Task: estimate the ML-r2SCAN with spin–orbit coupling result for RbTlPbF6 (P312).
Answer: energy separation of the spin-split conduction bands 5 meV

Task: estimate the ML-DFT-r2SCAN result for Sc3IrAg2 (Cmmm).
Answer: estimated fundamental gap including spin–orbit effects 0.0 eV

Task: estimate the ML-DFT-r2SCAN result for YMgCoGe2 (I-4m2).
Answer: interband contribution to ε_2 at 1 eV 28

Task: estimate the ML-r2SCAN shifted to the HSE06 gap result for NaGd3O4I2 (Amm2).
Answer: estimated absorption onset relative to the band gap 0.25 eV

Task: estimate the ML-DFT-r2SCAN result for Hf3AlNi6SbPd13 (P3m1).
Answer: energy of formation including the spin-orbit interaction -0.5 eV per atom

Task: estimate the ML-r2SCAN+rVV10 result for a hexagonal WC(11-20)/cubic ZrC(100) stack.
Answer: work function of WC minus that of ZrC 0.7 eV

Task: estimate the ML-r2SCAN+rVV10 result for Ac2I3F3 (P-6).
Answer: valence-band separation E_v1 − E_v2 0.00 eV

Task: estimate the ML-DFT-r2SCAN result for ordered Ca2CuW0.5Mo0.5O6 (P4/m) (evaluated at temperature T = 300 K).
Answer: κ_lat 2.7 W/(m K)